Estimated by a model fitted to DFT

When a nearest-neighbor pair of interstitial gallium and copper substituting for gallium in β-Ga2O3 (C2/m) is calculated with surrogate HSE06, the binding energy (attraction positive) for Cu_Ga(0) + Ga_i(+3) → Cu_Ga–Ga_i(+3) is 1.01 eV.
We ran estimated HSE06 on the B_Ge-Ni_Ge pair in quartz-type GeO2 and found that its binding energy of the pair in charge state -2 is -0.25 eV.
We ran ML-predicted HSE06 on the 1NN complex of an interstitial Li atom with an extra Na atom between lattice sites in wurtzite GaN (P63mc) and found that its neutral-state association energy is -0.29 eV.
We ran estimated HSE06 on interstitial F in the first coordination shell of the Cr_i defect in silicon and found that its pair binding energy (Cr_i(+1) + F_i(+1) → Cr_i–F_i(+2)) is -0.07 eV.
We ran ML-predicted HSE06 on Cd occupying one Hf site and Cd occupying one Hf site side by side in monoclinic HfO2 and found that its complex binding energy for total charge -2 is 0.81 eV.
We ran ML-predicted HSE06 on interstitial O immediately neighbouring P on the O sublattice in α-Al2O3 and found that its binding energy, neutral complex from neutral partners is 1.89 eV.
We ran ML-predicted HSE06 on the first-neighbour pair formed by the Ni_i defect and interstitial Be in 3C-SiC and found that its binding energy (positive if they attract) (Be_i(0) + Ni_i(0) → Be_i–Ni_i(0)) is 0.63 eV.
We ran ML-predicted HSE06 on Ba on Zr's site next to a vacancy of Hf in Hf0.5Zr0.5O2 in hafnia's polar orthorhombic form, with Hf and Zr in alternate (001) planes and found that its complex binding energy with E_F at mid-gap is -0.32 eV.
When the 1NN complex of C at a site normally held by Si with an interstitial Li atom in α-quartz SiO2 is calculated with ML-estimated HSE06, the binding energy for all-neutral constituents is 1.89 eV.
We ran ML-HSE06 on the Be interstitial in the first coordination shell of substitutional Re on the Zn site in zinc-blende ZnS and found that its binding energy (attraction positive) for Re_Zn(0) + Be_i(0) → Re_Zn–Be_i(0) is 0.87 eV.
When an interstitial Mn atom and a vacancy left by a missing Ge atom side by side in diamond-cubic Ge (Fd-3m) is calculated with ML-predicted HSE06, the binding energy of the neutral pair is 2.86 eV.
When the 1NN complex of Se at a site normally held by O with F substituting for O in rutile SnO2 (P42/mnm) is calculated with ML-estimated HSE06, the binding energy of the complex formed via F_O(+1) + Se_O(+4) → F_O–Se_O(+5) is -0.92 eV.
When W on Mo's site next to interstitial Fe in bulk 2H-MoS2 is calculated with ML-HSE06, the binding energy (positive if they attract) (W_Mo(0) + Fe_i(+1) → W_Mo–Fe_i(+1)) is -0.02 eV.
When Ge on Ga's site next to N on As's site in zinc-blende GaAs is calculated with ML-predicted HSE06, the binding energy of the -1 complex is 0.27 eV.
We ran ML-estimated HSE06 on a nearest-neighbor pair of a nitrogen atom at an interstitial site and phosphorus on the copper site in Cu2O (Pn-3m) and found that its binding energy (positive if they attract) (P_Cu(0) + N_i(0) → P_Cu–N_i(0)) is 1.64 eV.
When the 1NN complex of Be on the Zr sublattice with substitutional Re on the Zr site in monoclinic ZrO2 is calculated with ML-estimated HSE06, the reaction energy gain for Be_Zr(-2) + Re_Zr(+2) → Be_Zr–Re_Zr(0) is 1.19 eV.
When an extra H atom between lattice sites next to the As_N substitutional defect in wurtzite AlN (P63mc) is calculated with estimated HSE06, the binding energy for E_F pinned at mid-gap is 0.55 eV.
When the 1NN complex of substitutional Al on the C site with Ni on the C sublattice in cubic diamond (C) is calculated with surrogate HSE06, the Fermi-level-dependent binding energy at the conduction band's bottom is -1.29 eV.
We ran estimated HSE06 on Ge on Si's site next to interstitial Na in beta-Si3N4 and found that its pair binding energy for a Fermi level at the conduction band's bottom is 0.23 eV.
We ran ML-predicted HSE06 on the Hf_Zn-P_Ga complex in InGaZnO4 (P2/m) (an ordered alloy) and found that its binding energy of the +4 complex is -0.91 eV.